Machine-learning estimates, not calculations

ML-HSE06 run on cubic diamond (C), defect pair of a substitutional Si atom and a substitutional Ti atom finished: binding energy (positive if they attract) (between neutral defects) = -2.06 eV
ML-HSE06 run on diamond cubic Si in Fd-3m, Nb on Si's site next to Zn on Si's site finished: binding energy (positive if they attract) (Nb_Si(+1) + Zn_Si(-1) → Nb_Si–Zn_Si(0)) = 1.21 eV
ML-HSE06 run on rhombohedral LaAlO3 in R-3c, B on Al's site next to Si on Al's site finished: binding energy (positive if they attract) (B_Al(+2) + Si_Al(+1) → B_Al–Si_Al(+3)) = -0.07 eV
ML-estimated HSE06 run on GaN, defect pair of a Hf-on-Ga substitution and a Ga monovacancy finished: binding energy (positive if they attract) (Hf_Ga(+1) + v_Ga(-3) → Hf_Ga–v_Ga(-2)) = 1.88 eV
ML-predicted HSE06 run on sapphire (Al₂O₃), defect pair of a C-on-O substitution and Na at an interstitial site finished: binding energy (positive if they attract) (C_O(0) + Na_i(+1) → C_O–Na_i(+1)) = 0.4 eV
ML-HSE06 run on Ge, defect pair of a substitutional Sn atom and N at an interstitial site finished: binding energy (positive if they attract) (between neutral defects) = 0.2 eV
ML-estimated HSE06 run on monoclinic HfO2 in P21/c, Ni on Hf's site next to P on O's site finished: binding energy (positive if they attract) (Ni_Hf(-2) + P_O(+1) → Ni_Hf–P_O(-1)) = 2.17 eV
ML-HSE06 run on zinc blende Si₀.₅Ge₀.₅, defect pair of an Ag-on-Ge substitution and a Re-on-Ge substitution, an ordered alloy finished: binding energy (positive if they attract) (Fermi level at the conduction band's bottom) = 0.75 eV
ML-estimated HSE06 run on sinoite (Si₂N₂O), defect pair of an As-on-N substitution and a Zn-on-Si substitution finished: binding energy (positive if they attract) (Fermi level at the conduction band's bottom) = -0.23 eV
surrogate HSE06 run on quartz-type GeO₂, defect pair of a C-on-Ge substitution and a C-on-O substitution finished: binding energy (positive if they attract) (C_Ge(0) + C_O(0) → C_Ge–C_O(0)) = 1.73 eV
ML-predicted HSE06 run on 3C-SiC in F4̄3m, defect pair of a Cl-on-C substitution and a Ga-on-Si substitution finished: binding energy (positive if they attract) (Cl_C(+3) + Ga_Si(-1) → Cl_C–Ga_Si(+2)) = 2.12 eV
estimated HSE06 run on zinc-blende AlAs in F-43m, Si on Al's site next to interstitial Cr finished: binding energy (positive if they attract) (Si_Al(+1) + Cr_i(0) + e⁻ → Si_Al–Cr_i(0)) = 0.34 eV
surrogate HSE06 run on GaP, defect pair of a Cd-on-Ga substitution and a Li-on-Ga substitution finished: binding energy (positive if they attract) (Cd_Ga(-1) + Li_Ga(0) → Cd_Ga–Li_Ga(-1)) = 0.32 eV
estimated HSE06 run on zinc-blende GaAs in F-43m, F on As's site next to Li on Ga's site finished: binding energy (positive if they attract) (between neutral defects) = 3.48 eV
ML-estimated HSE06 run on CdTe, defect pair of a Se-on-Te substitution and Cl at an interstitial site finished: binding energy (positive if they attract) (Se_Te(0) + Cl_i(+1) → Se_Te–Cl_i(+1)) = 0.27 eV
ML-HSE06 run on bixbyite In2O3 in Ia-3, Mn on In's site next to Te on O's site finished: binding energy (positive if they attract) (Mn_In(+2) + Te_O(+2) → Mn_In–Te_O(+4)) = 0.36 eV
estimated HSE06 run on β-Si₃N₄, defect pair of a P-on-N substitution and a Ta-on-Si substitution finished: binding energy (positive if they attract) (P_N(-2) + Ta_Si(-1) → P_N–Ta_Si(-3)) = 0.84 eV
surrogate HSE06 run on fluorite CaF₂, defect pair of a Mg-on-Ca substitution and Ni at an interstitial site finished: binding energy (positive if they attract) (Mg_Ca(0) + Ni_i(0) → Mg_Ca–Ni_i(0)) = 0.49 eV
ML-predicted HSE06 run on AlN, defect pair of a Sb-on-Al substitution and H at an interstitial site finished: binding energy (positive if they attract) (Fermi level at mid-gap) = 1.12 eV
estimated HSE06 run on α-quartz SiO2 in P3221, Ba on Si's site next to Zr on Si's site finished: binding energy (positive if they attract) (between neutral defects) = 1.15 eV
ML-predicted HSE06 run on β-Ga2O3 in C2/m, Sb on Ga's site next to Zr on Ga's site finished: binding energy (positive if they attract) (between neutral defects) = 0.17 eV
ML-HSE06 run on ordered Hf₀.₅Zr₀.₅O₂ in Pc, defect pair of a Fe-on-Zr substitution and a Zr monovacancy, an ordered alloy finished: binding energy (positive if they attract) (Fermi level at the host's own trapped hole's level) = 0.44 eV
ML-estimated HSE06 run on monoclinic ZrO2 in P21/c, F on O's site next to interstitial K finished: binding energy (positive if they attract) (F_O(+1) + K_i(+1) → F_O–K_i(+2)) = -0.11 eV
ML-estimated HSE06 run on MgO in Fm-3m, Re on Mg's site next to S on O's site finished: binding energy (positive if they attract) (Re_Mg(-1) + S_O(0) → Re_Mg–S_O(-1)) = 0.75 eV
ML-predicted HSE06 run on 2H-MoS2 in P63/mmc, O on S's site next to interstitial Li finished: binding energy (positive if they attract) (between neutral defects) = 0.09 eV
ML-HSE06 run on ZnO, defect pair of a Mg-on-Zn substitution and F at an interstitial site finished: binding energy (positive if they attract) (Mg_Zn(0) + F_i(+1) → Mg_Zn–F_i(+1)) = 0.23 eV
surrogate HSE06 run on BN in F4̄3m, defect pair of a K-on-B substitution and a N monovacancy finished: binding energy (positive if they attract) (Fermi level at mid-gap) = 5.18 eV
estimated HSE06 run on InGaZnO4 in P2/m, Fe on Zn's site next to Zn on Ga's site, an ordered alloy finished: binding energy (positive if they attract) (Fermi level at the conduction band's bottom) = 0.06 eV
estimated HSE06 run on hexagonal La2O3 in P-3m1, P on O's site next to interstitial vanadium (V, which isn't a vacancy) finished: binding energy (positive if they attract) (P_O(+3) + vanadium_i(+3) → P_O–vanadium_i(+6)) = -0.52 eV
surrogate HSE06 run on cubic Y₂O₃, defect pair of a F-on-O substitution and a Lu-on-Y substitution finished: binding energy (positive if they attract) (F_O(+1) + Lu_Y(0) → F_O–Lu_Y(+1)) = 0.05 eV
ML-estimated HSE06 run on 2H-WSe₂, defect pair of Fe at an interstitial site and H at an interstitial site finished: binding energy (positive if they attract) (Fe_i(+1) + H_i(0) → Fe_i–H_i(+1)) = 0.47 eV
estimated HSE06 run on tetragonal SrTiO₃, defect pair of a C-on-Ti substitution and an In-on-Sr substitution finished: binding energy (positive if they attract) (between neutral defects) = 0.2 eV